Estimated by a model fitted to DFT

Compound; Space group; Case; Functional; Remark; Result
HfO2; P21/c; Fe migration by the vacancy mechanism, monoclinic, on Hf's site, paired with a vacancy of Hf, charge -3; estimated r²SCAN; -; migration barrier 3.04 eV
α-Al₂O₃; R3̄c, No. 167; C_O–S_O center; ML-predicted HSE06; -; binding energy (positive if bound) for (C_O–S_O)[1-] from C_O[1-] + S_O[0] 0.48 eV
α-quartz SiO2; P3221; Ge on Si's site next to Sb on Si's site; ML-estimated HSE06; -; binding energy (positive if bound) for (Ge_Si–Sb_Si)[1+] from Ge_Si[0] + Sb_Si[1+] -0.01 eV
4H-SiC; P63mc; C on Si's site next to interstitial Cu; ML-HSE06; shallow levels aren't counted; charge-state transition level (1-/0) referenced to the VBM 2.71 eV
monoclinic ZrO₂; -; As_Zr–Mnᵢ center; surrogate HSE06; -; binding energy (positive if bound) for (As_Zr–Mnᵢ)[0] from As_Zr[1-] + Mnᵢ[1+] 1.5 eV
diamond cubic Si; -; Feᵢ–Mnᵢ center; ML-predicted HSE06; -; binding energy (positive if bound) for (Feᵢ–Mnᵢ)[1+] from Feᵢ[0] + Mnᵢ[1+] 0.63 eV
w-AlN; -; Ti_Al–Oᵢ center; surrogate HSE06; shallow levels aren't counted; charge-state transition level (2-/1-) referenced to the VBM 4.85 eV
diamond (C); -; Ag_C–Au_C center; estimated HSE06; -; binding energy (positive if bound) for (Ag_C–Au_C)[3-] from Ag_C[2-] + Au_C[1-] 3.36 eV
beta-Ga₂O₃; -; Hf_Ga–Nb_Ga center; ML-predicted HSE06; shallow levels aren't counted; charge-state transition level (1+/2+) referenced to the VBM 3.17 eV
ZnO; P6₃mc, No. 186; nitrogen diffusing interstitially, wurtzite, q=0; surrogate HSE06; -; migration barrier 1.83 eV
ZB GaAs; -; Cl_As–O_As center; ML-predicted HSE06; shallow levels aren't counted; charge-state transition level (1-/0) referenced to the VBM 1.31 eV
wurtzite GaN; -; As_N–Hf_Ga center; ML-HSE06; -; binding energy (positive if bound) for (As_N–Hf_Ga)[1+] from As_N[0] + Hf_Ga[1+] -0.17 eV